Output of a DFT surrogate for materials that may not exist (not calculations):

(100) Ta2W2O11 surface [#5] / ML-r²SCAN / ionization potential (IP): 8.0 eV
(0001) hexagonal elpasolite Cs2NaCrF6 surface / ML-r²SCAN+U / ionization potential (IP): 4.1 eV
(100) Zn4Si10O23F2 surface [#18] / ML-r²SCAN / ionization potential (IP): 7.0 eV
(203) sodium orthotantalate surface [#62] / ML-r²SCAN / ionization potential (IP): 5.2 eV